Values estimated by a neural network.

- RbMgWN3 (130) surface (Cmcm), from the bulk band edges: ML-DFT (r2SCAN) ionisation energy 3.91 eV
- Ca2MnNi2Si3O12(OK) (P21/m), (10-1) surface, from the bulk band edges: ML-r2SCAN+U ionisation energy 5.62 eV
- MgNb2ZnCuO8 (P21/c), (10-1) surface, from the bulk band edges: ML-hybrid DFT (HSE06) ionisation energy 7.97 eV
- Dy2O2(CN2) (P-3m1), (10-10) surface plane, from the bulk band edges: ML-DFT (r2SCAN) (remark: 4f levels left out) ionisation energy 5.98 eV
- Cs3KRa4Bi4Te4O24 (P-42m), (110) surface, from the bulk band edges: ML-hybrid DFT (HSE06) ionisation energy 5.14 eV
- BiOF (bismuthyl fluoride) (Fddd), (011) surface plane, from the bulk band edges: ML-DFT (r2SCAN) ionisation energy 5.94 eV
- Gd2MoO6 (P42/mnm), (001) surface, from the bulk band edges: ML-r2SCAN+U ionisation energy 5.25 eV
- LiMg2RuH7 (170) surface (Cmm2), from the bulk band edges: ML-hybrid DFT (HSE06) ionisation energy 6.23 eV
- Sr4Sn3O10 (100) surface (I4/mmm), from the bulk band edges: ML-hybrid DFT (HSE06) ionisation energy 5.67 eV
- InGeSiP (001) surface (Pmc2_1), from the bulk band edges: ML-DFT (r2SCAN) ionisation energy 4.64 eV
- CuFeCr4Se8 (110) surface (F-43m), from the bulk band edges: ML-DFT (r2SCAN) ionisation energy 5.48 eV
- Sr2SiSe4 (100) surface (P2_1/m), from the bulk band edges: ML-hybrid DFT (HSE06) ionisation energy 5.02 eV
- CaCl2·H2O (Pnma), (101) surface, from the bulk band edges: ML-hybrid DFT (HSE06) ionisation energy 8.33 eV
- La2Sb2O7Cl2 (112) surface (C2/m), from the bulk band edges: ML-hybrid DFT (HSE06) ionisation energy 7.90 eV
- NaCaAs (0001) surface (P-3), from the bulk band edges: ML-DFT (r2SCAN) ionisation energy 2.88 eV
- ordered Hg0.4Cd0.4Zn0.2Te (100) surface (I-4m2), from the bulk band edges: ML-hybrid DFT (HSE06) ionisation energy 5.40 eV
- Sr5SnTe6 (131) surface (C2/m), from the bulk band edges: ML-r2SCAN+rVV10 ionisation energy 4.56 eV
- C6H6NiN10O2S (101) surface (P-1), from the bulk band edges: ML-r2SCAN+rVV10 ionisation energy 5.98 eV
- Mn4HTe2Br3 (P2221), (100) surface, from the bulk band edges: ML-r2SCAN+rVV10 ionisation energy 5.36 eV
- Zn2MgSeS2 (Cmc21), (100) surface, from the bulk band edges: ML-hybrid DFT (HSE06) ionisation energy 6.86 eV
- BeGeS2 (001) surface (I-42d), from the bulk band edges: ML-DFT (r2SCAN) ionisation energy 5.30 eV
- CaAlB3O7 (Cmme), (010) surface, from the bulk band edges: ML-hybrid DFT (HSE06) ionisation energy 8.12 eV
- RbCuZrSe3 (100) surface (Cmcm), from the bulk band edges: ML-r2SCAN+rVV10 ionisation energy 3.96 eV
- BaBe2Se2 (100) surface (Pnma), from the bulk band edges: ML-hybrid DFT (HSE06) ionisation energy 3.69 eV